Rough figures, taken from calculations and perturbed at random

formula  space group  case  functional  remark  result
monoclinic HfO2  P2_1/c, no. 14  substitutional N on the O site adjacent to substitutional Mg on the Hf site  approximate HSE06  the host may rearrange around Mg_Hf–N_O(+5); Mg_Hf–N_O(+5) may not be converged; Mg_Hf–N_O(+3) has rearranged away from the named sites  transition level above valence band (+5/+3) 0.67 eV
α-Al2O3  R-3c, no. 167  Cu interstitial defect adjacent to substitutional Ca on the Al site  approximate HSE06  -  binding energy (positive if they attract) (between neutral defects) 7.32 eV
GaN  -  substitutional F on the N site adjacent to substitutional B on the Ga site  approximate HSE06  -  transition level above valence band (+2/0) 2.88 eV
AlN  -  vacancy on the Al sublattice adjacent to substitutional Zn on the Al site  approximate HSE06  Zn_Al–v_Al can rearrange into a lower defect  transition level above valence band (0/-1) 1.01 eV
HfZrO4  Pc  C on O's site next to W on Hf's site, an ordered alloy  approximate HSE06  -  binding energy (positive if they attract) (C_O(-2) + W_Hf(0) → C_O–W_Hf(-2)) 0.89 eV
beta-Ga2O3  C2/m, no. 12  substitutional Sn on the Ga site adjacent to substitutional Hf on the Ga site  approximate HSE06  -  binding energy (positive if they attract) (Fermi level at mid-gap) -0.53 eV
2H-MoS2  -  substitutional Ti on the Mo site adjacent to substitutional C on the S site  approximate HSE06  -  transition level above valence band (-1/-2) 0.19 eV
monoclinic ZrO2  -  O self-interstitial adjacent to substitutional Nb on the Zr site  approximate HSE06  -  binding energy (positive if they attract) (between neutral defects) 0.92 eV